Machine-learning estimates for known or invented materials (not simulated directly).

With ML-DD-RSH-CAM, we obtain for Zn substituting for Bi in NaBiO4 [Cmcm] (remark: further charges may be stable) a (−1/0) charge transition level above the VBM of 3.2 eV.
With ML-r2SCAN with HSE06 band edges, we obtain for N substituting for O in TiGeO4 [Cmmm] (remark: further charges may be stable) a (−1/0) charge transition level above the VBM of 1.4 eV.
With ML-DD-RSH-CAM, we obtain for the Se vacancy in ScPSe3 [P2_1/m] (remark: further charges may be stable) a (−1/0) charge transition level above the VBM of 1.1 eV.
With ML-r2SCAN with HSE06 band edges, we obtain for Eu substituting for Ca in Ca4SiN4 [P2_1/c] (remark: further charges may be stable) a (−1/0) charge transition level above the VBM of 2.4 eV.
Calculations on Li substituting for Zn in Ga2ZnGeN4 [I-42m] with ML-hybrid DFT (HSE06) (remark: further charges may be stable) yield a (−1/0) charge transition level above the VBM of 0.4 eV.
With ML-r2SCAN with HSE06 band edges, we obtain for Sb substituting for Ge in Al2Ge2O7 [C2/c] (remark: further charges may be stable) a (−1/0) charge transition level above the VBM of 3.9 eV.
Calculations on Sr on Ga's site in Sr2GaSbO6 [P21/c] with ML-hybrid DFT (HSE06) (remark: further charges may be stable) yield a (−1/0) charge transition level above the VBM of 0.5 eV.
With ML-r2SCAN with HSE06 band edges, we obtain for Sn on As's site in Hf2RhIrAs2 [Pm] (remark: further charges may be stable) a (−1/0) charge transition level above the VBM of 0.0 eV.
Calculations on H in an interstitial position in NbTaCu6Se8 [F-43m] with ML-r2SCAN with HSE06 band edges (remark: further charges may be stable) yield a (−1/0) charge transition level above the VBM of 1.5 eV.
With ML-r2SCAN with HSE06 band edges, we obtain for N on O's site in Y4Al2O9 [P21/c] (remark: further charges may be stable) a (−1/0) charge transition level above the VBM of 2.4 eV.
Calculations on Cr substituting for Sn in SnZn2SiP4 [I-4] with ML-r2SCAN with HSE06 band edges (remark: further charges may be stable) yield a (−1/0) charge transition level above the VBM of 1.0 eV.
With ML-r2SCAN+rVV10 with HSE06 band edges, we obtain for C substituting for As in GaInAs2 [P-4m2] (remark: further charges may be stable) a (−1/0) charge transition level above the VBM of 0.0 eV.
With ML-DD-RSH-CAM, we obtain for Zr substituting for Dy in DyKS2 [R-3m] (remark: further charges may be stable; 4f levels left out) a (−1/0) charge transition level above the VBM of 3.9 eV.
With ML-DD-RSH-CAM, we obtain for Mg substituting for Zn in Al2ZnO4 [Fd-3m] (remark: further charges may be stable) a (−1/0) charge transition level above the VBM of 7.3 eV.
With ML-r2SCAN+rVV10 with HSE06 band edges, we obtain for Ag substituting for Mg in Mg2BrCl3 [R-3m] (remark: further charges may be stable) a (−1/0) charge transition level above the VBM of 2.5 eV.
Calculations on the Se vacancy in AlAgSe2 [I-42d] with ML-DD-RSH-CAM (remark: further charges may be stable) yield a (−1/0) charge transition level above the VBM of 2.4 eV.
Calculations on O substituting for Se in Bi2AgSe3Cl [P2_1/m] with ML-hybrid DFT (HSE06) (remark: further charges may be stable) yield a (−1/0) charge transition level above the VBM of 1.2 eV.
Calculations on interstitial F in SnPdF6 [R-3] with ML-hybrid DFT (HSE06) (remark: further charges may be stable) yield a (−1/0) charge transition level above the VBM of 1.7 eV.
Calculations on Ca substituting for Ga in Ga2O3 [Cmmm] with ML-PBE0 (remark: further charges may be stable) yield a (−1/0) charge transition level above the VBM of 1.2 eV.
Calculations on Mg on Al's site in La3AlO6 [Cmc21] with ML-hybrid DFT (HSE06) (remark: further charges may be stable) yield a (−1/0) charge transition level above the VBM of 0.8 eV.
Calculations on Cr substituting for Sn in SnBaAg2S4 [Pc] with ML-DD-RSH-CAM (remark: further charges may be stable) yield a (−1/0) charge transition level above the VBM of 0.9 eV.
Calculations on K on Ba's site in Ba2Ga6O11 [Pnnm] with ML-r2SCAN with HSE06 band edges (remark: further charges may be stable) yield a (−1/0) charge transition level above the VBM of 1.2 eV.
With ML-hybrid DFT (HSE06), we obtain for the Sc vacancy in Hg3InScSb2S24 [P2_1/c] (remark: further charges may be stable) a (−1/0) charge transition level above the VBM of 0.8 eV.
Calculations on Li substituting for Mg in Mg3BN3 [P4/mmm] with ML-DD-RSH-CAM (remark: further charges may be stable) yield a (−1/0) charge transition level above the VBM of 0.7 eV.
With ML-r2SCAN+rVV10 with HSE06 band edges, we obtain for substitutional Sn in Te [P3_121] (remark: further charges may be stable) a (−1/0) charge transition level above the VBM of 0.1 eV.
Calculations on F on O's site in Tm3B5O12 [Pmna] with ML-hybrid DFT (HSE06) (remark: further charges may be stable; 4f levels left out) yield a (−1/0) charge transition level above the VBM of 6.8 eV.
Calculations on O on Te's site in ZnTe [P63mc] with ML-r2SCAN+rVV10 with HSE06 band edges (remark: further charges may be stable) yield a (−1/0) charge transition level above the VBM of 1.8 eV.
With ML-DD-RSH-CAM, we obtain for Fe on Ce's site in CeCdZr3N6 [Cmc21] (remark: further charges may be stable) a (−1/0) charge transition level above the VBM of 0.5 eV.
Calculations on Al on Ti's site in PbTiO3 [P4mm] with ML-r2SCAN with HSE06 band edges (remark: further charges may be stable) yield a (−1/0) charge transition level above the VBM of 0.2 eV.
Calculations on Ta substituting for La in CuLaO3 [P2_1/c] with ML-hybrid DFT (HSE06) (remark: further charges may be stable) yield a (−1/0) charge transition level above the VBM of 2.2 eV.
Calculations on the O vacancy in Mg2SrSi3O9 [P-1] with ML-r2SCAN with HSE06 band edges (remark: further charges may be stable) yield a (−1/0) charge transition level above the VBM of 6.5 eV.
Calculations on the P vacancy in Ga3InP4 [P-43m] with ML-r2SCAN with HSE06 band edges (remark: further charges may be stable) yield a (−1/0) charge transition level above the VBM of 1.2 eV.